Calculated results with some random noise added

{"compound": "ZrSiO₄", "space_group": "#141", "system": "pair made of N substituting for O and La substituting for Zr", "method": "approximate HSE06", "remark": "La_Zr–N_O(+3) may not be converged; the host may rearrange around La_Zr–N_O(+3)", "(+3/+1) level relative to the valence band maximum [eV]": 1.25}
{"compound": "monoclinic HfO₂", "system": "pair made of Ta substituting for Hf and La substituting for Hf", "method": "approximate HSE06", "acceptor ionization energy (0/−1) [eV]": 4.97}